Machine-learning estimates.

Y<sub>2</sub>MnZn<sub>3</sub> (P6<sub>3</sub>/mmc) by ML-r2SCAN meta-GGA => elastic shear modulus 42.1 GPa
junction between β-Al<sub>0.25</sub>In<sub>0.5</sub>Ga<sub>1.25</sub>O<sub>3</sub> and β-Ga<sub>0.5</sub>Al<sub>1.5</sub>O<sub>3</sub>, coherently strained to (−201)-oriented β-Al<sub>0.5</sub>In<sub>0.5</sub>GaO<sub>3</sub> by an ML model of a dielectric-dependent hybrid with spin–orbit coupling (remark: this method failed a lab check) => valence band offset E<sub>v</sub>(first layer) − E<sub>v</sub>(second layer) 0.59 eV